Estimated by a model fitted to DFT

- alpha-alumina, Be_Al–Sn_Al: ML-HSE06 binding energy (positive if they attract) (between neutral defects) 5.53 eV
- h-BN (space group P63/mmc), B on N's site next to Cu on B's site: surrogate HSE06 binding energy (positive if they attract) (Fermi level at the conduction band's bottom) -1.78 eV
- carbon (C) (space group Fd3̄m), O_C–Cᵢ: estimated HSE06 binding energy (positive if they attract) (O_C(+1) + C_i(0) → O_C–C_i(+1)) 4.61 eV
- gallium arsenide (GaAs) (space group F4̄3m), diffusion of interstitial zirconium, zinc-blende, charge state +4: ML-r2SCAN migration barrier 2.19 eV
- cubic boron arsenide (space group F4̄3m), Hf_B–Sc_B: ML-predicted HSE06 binding energy (positive if they attract) (between neutral defects) 0.09 eV
- gallium phosphide (GaP) (space group F4̄3m), diffusion of interstitial nitrogen, zinc-blende, charge state +2: ML-predicted HSE06 migration barrier 1.65 eV
- monoclinic hafnium oxide (space group P2₁/c), Mo_Hf–Si_Hf: ML-estimated HSE06 (remark: shallow levels aren't counted) transition level below conduction band (+1/0) 2.2 eV
- 2H-tungsten diselenide (space group P6₃/mmc), Al_W–Ti_W: ML-HSE06 binding energy (positive if they attract) (Al_W(-1) + Ti_W(-1) → Al_W–Ti_W(-2)) -0.13 eV
- monoclinic zirconia, F_O–Cuᵢ: ML-HSE06 binding energy (positive if they attract) (F_O(+1) + Cu_i(+2) → F_O–Cu_i(+3)) -0.35 eV
- gallium antimonide (GaSb) (space group F4̄3m), gallium-vacancy-assisted migration of gallium-site zirconium, zinc-blende, charge state -1: ML-estimated r2SCAN migration barrier 1.97 eV
- cubic scandium oxide, Ta_Sc–Ti_Sc: surrogate HSE06 binding energy (positive if they attract) (Ta_Sc(-2) + Ti_Sc(-1) → Ta_Sc–Ti_Sc(-3)) -0.01 eV
- diamond cubic Si (space group Fd-3m), C on Si's site next to interstitial Si: ML-predicted HSE06 (remark: shallow levels aren't counted) transition level above valence band (0/-1) 1.02 eV
- rutile germanium dioxide (space group P4₂/mnm), Ga_O–Hᵢ: surrogate HSE06 binding energy (positive if they attract) (Fermi level at the valence band's top) -1.35 eV
- monoclinic gallium oxide, Be_Ga–K_Ga: surrogate HSE06 binding energy (positive if they attract) (Be_Ga(0) + K_Ga(+1) → Be_Ga–K_Ga(+1)) 1.68 eV
- α-quartz silica (space group P3₂21), Beᵢ–Naᵢ: ML-predicted HSE06 (remark: shallow levels aren't counted) transition level above valence band (+1/-1) 6.78 eV
- magnesium oxide (MgO) (space group Fm3̄m), diffusion of interstitial antimony, rock-salt, charge state +3: ML-estimated r2SCAN migration barrier 2.17 eV
- ordered Hf₀.₅Zr₀.₅O₂ (space group Pc), O_Hf–V_O, compositionally ordered alloy: ML-HSE06 binding energy (positive if they attract) (O_Hf(-2) + v_O(+2) → O_Hf–v_O(0)) 2.32 eV
- Cu2O (space group Pn-3m), Ge on Cu's site next to Ge on Cu's site: ML-estimated HSE06 (remark: shallow levels aren't counted) transition level above valence band (+1/0) 1.18 eV
- CuAu-I ordered InGaAs2 (space group P-4m2), Cd on Ga's site next to F on As's site, an ordered alloy: ML-predicted HSE06 binding energy (positive if they attract) (Cd_Ga(-1) + F_As(+2) → Cd_Ga–F_As(+1)) 1.24 eV
- 4H-silicon carbide, Cᵢ–Cuᵢ: ML-predicted HSE06 binding energy (positive if they attract) (C_i(0) + Cu_i(+1) → C_i–Cu_i(+1)) 1.04 eV
- platinum (Pt) (space group Fm3̄m), platinum-vacancy-assisted migration of platinum-site chromium, fcc: ML-predicted r2SCAN migration barrier 1.25 eV
- wurtzite zinc oxide (space group P6₃mc), P_Zn–Sr_Zn: surrogate HSE06 binding energy (positive if they attract) (Fermi level at the valence band's top) 0.27 eV
- cubic cadmium telluride, Nb_Cd–Feᵢ: ML-HSE06 (remark: shallow levels aren't counted) transition level above valence band (+2/+1) 0.64 eV
- molybdenite (molybdenum disulfide) (space group P6₃/mmc), Ge_Mo–V_Mo: ML-estimated HSE06 (remark: shallow levels aren't counted) transition level above valence band (-1/-2) 0.54 eV
- c-indium oxide, Hf_In–Re_In: surrogate HSE06 (remark: shallow levels aren't counted) transition level below conduction band (+2/+1) 0.1 eV
- β-silicon nitride, As_Si–Ti_Si: ML-estimated HSE06 binding energy (positive if they attract) (between neutral defects) 1.27 eV
- sinoite (disilicon dinitride oxide), Cl_O–Cᵢ: estimated HSE06 binding energy (positive if they attract) (Cl_O(+1) + C_i(-1) → Cl_O–C_i(0)) 1.75 eV
- wurtzite aluminum nitride (space group P6₃mc), Fe_Al–S_N: ML-HSE06 (remark: shallow levels aren't counted) transition level above valence band (0/-1) 5.57 eV
- bixbyite yttrium oxide, Sn_Y–V_O: surrogate HSE06 (remark: shallow levels aren't counted) transition level above valence band (+2/+1) 2.93 eV
- rutile SnO2 (space group P42/mnm), Fe on Sn's site next to interstitial Na: surrogate HSE06 binding energy (positive if they attract) (Fe_Sn(0) + Na_i(+1) → Fe_Sn–Na_i(+1)) 0.2 eV
- IGZO (InGaZnO₄) (space group P2/m), Ge_Ga–Sc_In, compositionally ordered alloy: ML-estimated HSE06 binding energy (positive if they attract) (Fermi level at mid-gap) 0.02 eV
- ordered Si₀.₅Ge₀.₅ (space group F4̄3m), diffusion of interstitial manganese, ordered zinc-blende, charge state +2: surrogate r2SCAN migration barrier 0.73 eV